Rough figures, taken from calculations and perturbed at random

Q: What does approximate HSE06 give for a complex of N replacing an O atom and a vacancy on the O site in bixbyite Y2O3?
A: The binding energy (positive if they attract) (N_O(-1) + v_O(-1) → N_O–v_O(-2)) is -0.23 eV.

Q: What does approximate HSE06 give for La on Hf's site next to Ti on Hf's site in HfZrO4 (Pc) (an ordered alloy)?
A: The binding energy (positive if they attract) (La_Hf(-1) + Ti_Hf(-1) → La_Hf–Ti_Hf(-2)) is 0.13 eV.

Q: What does approximate HSE06 give for a nearest-neighbor pair of nitrogen replacing an oxygen atom and aluminum substituting for hafnium in m-HfO2?
A: The +3/+2 ionization level above the VBM is 1.2 eV.

Q: What does approximate r2SCAN give for H(i)^+1 in AlN (P63mc) (wurtzite)?
A: The migration energy (within the (0 0 1) plane) is 0.84 eV.

Task: estimate the approximate HSE06 result for Sc in place of one Si atom paired with Si at a C site in 4H-SiC (P63mc).
Answer: ε(+3/+1) above the valence band maximum 1.13 eV

Task: estimate the approximate HSE06 result for a single Hf atom replacing Al immediately neighbouring the Hf-on-Al substitution in α-Al2O3.
Answer: -1/-2 level below the conduction band minimum -0.23 eV

Task: estimate the approximate HSE06 result for the C-on-O substitution next to substitutional Ti on the Zr site in monoclinic ZrO2 (P21/c) (remark: the host may rearrange around C_O–Ti_Zr(+6); C_O–Ti_Zr(+6) may not be converged).
Answer: (+6/+4) level measured from the valence band maximum 2.29 eV

Task: estimate the approximate r2SCAN result for B(i) in the +1 charge state in Si (Fd-3m) (diamond-cubic).
Answer: diffusion barrier (in all three dimensions) 0.57 eV

Q: What does approximate HSE06 give for Re on W's site next to a vacancy of S in 2H-WS2 (P63/mmc)?
A: The transition level above valence band (+1/0) is -0.21 eV.

Q: What does approximate HSE06 give for a complex of O at a site normally held by P and the Se_P substitutional defect at nearest-neighbour separation in cubic InP (F-43m)?
A: The binding energy (positive if they attract) (Fermi level at mid-gap) is -0.08 eV.

Task: estimate the approximate HSE06 result for a complex of B substituting for Si and Y at a Hf site in hafnon, HfSiO4.
Answer: charge-conserving binding energy for B_Si(-1) + Y_Hf(-1) → B_Si–Y_Hf(-2) -0.17 eV

Task: estimate the approximate HSE06 result for a S_O substitution in α-quartz SiO2.
Answer: transition level for +1/0 relative to the VBM 1.41 eV